monoclinic Ca<sub>13</sub>Ag<sub>3</sub>GeO<sub>18</sub> in P2<sub>1</sub>, No. 4, T/K = 300 by ML-r2SCAN -> κ<sub>L</sub> (isotopically pure) 2.51 W/mK
rhombohedral Al<sub>4</sub>Si<sub>4</sub>C<sub>7</sub> in R-3m, No. 166, T/K = 300 by ML-r2SCAN -> κ<sub>L</sub> (isotopically pure) 76 W/mK
hexagonal LiSr<sub>4</sub>BiTe<sub>3</sub> in P6<sub>3</sub>/mmc, No. 194, temperature: 300 by ML-r2SCAN+rVV10 -> lattice contribution to the thermal conductivity at 300 K (directional average, single isotope per element, r2SCAN + BTE) 2.23 W/mK
orthorhombic YCl<sub>2</sub> in Pbca, No. 61, T/K = 300 by ML-r2SCAN -> κ<sub>L</sub> (isotopically pure) 2.31 W/mK
tetragonal BaGa<sub>2</sub>O<sub>4</sub> in I-4m2, No. 119, T/K = 300 by ML-r2SCAN -> κ<sub>L</sub> (isotopically pure) 2.11 W/mK
Co2TiO5 in I4/mcm, at 300 K by ML-r2SCAN+U -> κ<sub>L</sub> (isotopically pure) 17.2 W/mK
orthorhombic C<sub>12</sub>H<sub>12</sub>GdNaO<sub>12</sub> in C222<sub>1</sub>, No. 20 by ML-r2SCAN -> lattice contribution to the thermal conductivity at 300 K (directional average, single isotope per element, r2SCAN + BTE) 1.35 W/mK
P-Cu<sub>2</sub>MoS<sub>4</sub>, T/K = 300 by ML-r2SCAN+rVV10 -> κ<sub>L</sub> (isotopically pure) 7.5 W/mK
trigonal NaBaScBr<sub>6</sub> in P-31c, No. 163, temperature: 300 by ML-r2SCAN -> lattice contribution to the thermal conductivity at 300 K (directional average, single isotope per element, r2SCAN + BTE) 0.46 W/mK
monoclinic Na<sub>2</sub>Lu<sub>2</sub>B<sub>2</sub>TeO<sub>10</sub> in P2<sub>1</sub>/c, No. 14, temperature: 300 by ML-r2SCAN -> lattice contribution to the thermal conductivity at 300 K (directional average, single isotope per element, r2SCAN + BTE) 3.4 W/mK
tetragonal Be<sub>2</sub>GeTiN<sub>4</sub> in I-4, No. 82, T/K = 300 by ML-r2SCAN -> κ<sub>L</sub> (isotopically pure) 60 W/mK
C3H8CoN2O6 in P212121, at 300 K by ML-r2SCAN+U -> κ<sub>L</sub> (isotopically pure) 1.31 W/mK
triclinic ordered GeTe<sub>0.875</sub>S<sub>0.125</sub> in P-1, No. 2, T/K = 300 by ML-r2SCAN+rVV10 -> κ<sub>L</sub> (isotopically pure) 2.40 W/mK
monoclinic LiCuZrSe<sub>3</sub> in P2<sub>1</sub>/m, No. 11, temperature: 300 by ML-r2SCAN -> lattice contribution to the thermal conductivity at 300 K (directional average, single isotope per element, r2SCAN + BTE) 1.67 W/mK
Ag2MoS4 in C2/c by ML-r2SCAN+D4 -> lattice contribution to the thermal conductivity at 300 K (directional average, single isotope per element, r2SCAN + BTE) 1.00 W/mK
orthorhombic RbSnRhS<sub>4</sub> in Imma, No. 74 by ML-r2SCAN+rVV10 -> lattice contribution to the thermal conductivity at 300 K (directional average, single isotope per element, r2SCAN + BTE) 4.1 W/mK